Surrogate-model predictions

Pm-3m FeCo(110) on C2/m Pt3Si(10-1) by surrogate r²SCAN+rVV10 -> work of separation (WoS) 3.67 J/m²
ScGe(010) on top of Cu2ZnSiS4(010) by surrogate r²SCAN+rVV10 (remark: this method failed a lab check: work of separation) -> work of separation (WoS) 0.92 J/m²
NiMnSb(111) on top of Pd2Ge(10-10) by surrogate r²SCAN+rVV10 -> work of separation (WoS) 3.31 J/m²
Hf(0001) on La2SiO5(100) (X1 oxyorthosilicate structure) by surrogate r²SCAN+rVV10 (remark: this method failed a lab check: a work of adhesion's change between two substrates) -> interfacial cleavage energy 1.56 J/m²